Calculated results with some random noise added

wurtzite BeO (P63mc), F_O substitutional defect directly beside a vacant O site
functional: approximate HSE06
binding energy (positive if they attract) (between neutral defects): 1.3 eV